Q: What does ML-r2SCAN give for IrEu3Sn2 (Pmc21)?
A: The plasma energy is 1.61 eV.

Q: What does ML-r2SCAN give for Np$_{2}$Cr$_{5}$Ir$_{3}$O$_{10}$ (No. 6)?
A: The B$_{0}$ is 191 GPa.